Calculated results with some random noise added

At the approximate HSE06 hybrid DFT level, the (Ca_{Hf} + H_{i}) complex in monoclinic hafnium dioxide in P2_1/c, monoclinic shows a binding energy (positive if they attract) (Ca_Hf(-2) + H_i(+1) → Ca_Hf–H_i(-1)) of 0.9 eV.

At the approximate HSE06 hybrid DFT level, the (Al_{Ga} + H_{i}) complex in wurtzite gallium mononitride in P6_3mc, hexagonal shows a binding energy (positive if they attract) (Al_Ga(0) + H_i(+1) → Al_Ga–H_i(+1)) of -0.06 eV.

According to approximate HSE06 hybrid DFT, B on Al's site next to Zr on Al's site in wurtzite AlN in P63mc has a binding energy (positive if they attract) (B_Al(0) + Zr_Al(0) → B_Al–Zr_Al(0)) of 0.14 eV.

At the approximate HSE06 hybrid DFT level, Ag on Zn's site next to Si on Zn's site in wurtzite ZnO in P63mc shows a binding energy (positive if they attract) (Fermi level at the conduction band's bottom) of 1.02 eV.